Surrogate-model predictions

Calculations on a Te-on-Si substitution paired with a missing C atom in 4H-carborundum in P6_3mc with ML-predicted HSE yield a binding energy E_b (positive if bound) for p-type limit, E_F = E_v of -0.73 eV.